Estimates, from a fitted model

For each compound: ML-estimated static dielectric constant; ML-estimated formation enthalpy [eV/atom]; ML-estimated thermal conductivity λ [W/m·K]
Sr3Ta2MgO9 = 27.4, -3.34, 2.98
TbTiCo$_3$O$_7$ = 19.0, -2.36, 2.53
Mn$_3$(InO$_3$)$_2$ = 11.7, -1.97, 6.8
Ag$_2$SbF$_5$ = 10.2, -1.75, 0.439
Li$_2$O$_4$SrTi = 11.8, -2.95, 3.11
Ga2Mo3O12 = 7.0, -2.01, 3.78
BeAlGeO$_4$(OH) (P2$_1$/c) = 7.2, -2.52, 6.3
InGaF$_6$ = 6.1, -2.91, 5.5